Estimates, from a fitted model

# ML-estimated energy gap [electron-volts]; ML-estimated Debye temperature [K]; ML-estimated enthalpy of formation ΔH_f [eV per atom]; ML-estimated bulk modulus B [GPa]
monoclinic manganese zinc oxide (MnZn2O2) (No. 15) | 2.06 360 -1.52 104
Cu2GeSe2.79S0.21 | 0.98 250 -0.30 65
Rb3MoO4Br | 4.38 190 -2.13 22.3
bismuth magnesium cobalt oxide (BiMg0.11Co0.89O3) | 1.74 310 -1.33 94
Dy4GaSb0.85Lu0.15Se9 | 1.50 230 -1.58 61
CsSb2.4Bi0.6Se5 | 0.95 160 -0.48 24.5
Sr0.9Eu0.1YCuTe3 | 1.35 190 -1.37 40.3
Ge0.18Pb0.82Se | 0.28 170 -0.45 47.5
Al4CdP4S (R3m) | 2.37 420 -0.80 80
NdAs2IO9 | 4.29 320 -1.77 62
Sr2MnCdMoO8 | 2.04 370 -2.39 106
copper indium iron sulfide (CuInFeS3) | 1.41 260 -0.61 63
Na2MgGeSe4 | 2.63 220 -1.03 29.2
SrInCuSe3 | 1.80 210 -1.12 44.5
SrS2Pb | 1.95 240 -1.46 51
orthorhombic Cu2V2O6.58S0.42 (No. 43) | 1.19 440 -1.80 116
cubic InAs0.79Sb0.21 (No. 216) | 0.22 230 -0.25 57
monoclinic Ho0.9Tb0.1BO3 (No. 15) | 6.71 510 -3.44 169
Sb2Nb3Te16Ag11 | 0.90 140 -0.23 22.6
rhombohedral Na2ZrTeO6 (No. 146) | 3.65 560 -2.31 130
KY(Te2O5)2 (P42/nbc) | 3.74 250 -1.75 34.7
gold thulium oxide (AuTmO2) | 3.42 250 -2.47 133
thallium lead tin selenide (Tl4Pb0.75Sn0.25Se3) | 0.40 130 -0.38 31.3
monoclinic AlAs2.8P0.2Br3N3Cl6 (No. 11) | 3.07 150 -0.58 11.1